# Properties predicted by machine learning (not simulated directly)

[an ML model of a dielectric-dependent hybrid with spin–orbit coupling] LaLu₀.₅Al₀.₅O₃/LaGaO₃ heterostructure, pseudomorphic on La₀.₅Y₀.₅Al₀.₂₅Lu₀.₇₅O₃(001) (remark: this method failed a lab check): conduction-band offset (LaGaO₃ minus LaAl₀.₅Lu₀.₅O₃) = -1.32 eV
[an ML model of a dielectric-dependent hybrid with spin–orbit coupling] β-In₀.₂₅Al₀.₇₅GaO₃/β-In₀.₅Al₁.₅O₃ heterostructure, pseudomorphic on β-Ga₂O₃(010) (remark: this method failed a lab check): conduction-band offset (β-Al₁.₅In₀.₅O₃ minus β-Al₀.₇₅In₀.₂₅GaO₃) = 0.30 eV
[an ML model of a dielectric-dependent hybrid with spin–orbit coupling] BiGaO₃/BiSc₀.₇₅Al₀.₂₅O₃ heterostructure, pseudomorphic on SrTiO₃(001) (remark: this method failed a lab check): conduction-band offset (BiAl₀.₂₅Sc₀.₇₅O₃ minus BiGaO₃) = 0.25 eV
[an ML model of a dielectric-dependent hybrid with spin–orbit coupling] SrSnO₃/Sr₀.₅Ba₀.₅HfO₃ heterostructure, pseudomorphic on LaSc₀.₅In₀.₅O₃(001) (remark: this method failed a lab check): conduction-band offset (Ba₀.₅Sr₀.₅HfO₃ minus SrSnO₃) = 2.05 eV